Surrogate-model predictions

[ML-predicted r2SCAN] In2O3 (space group Ia-3), vacancy-assisted Cl on O sites (with V_O) carrying total charge +1, bixbyite: migration energy = 2.62 eV
[surrogate HSE06] zinc-blende AlAs, Sb interstitial, q = 0: long-range migration barrier = 0.94 eV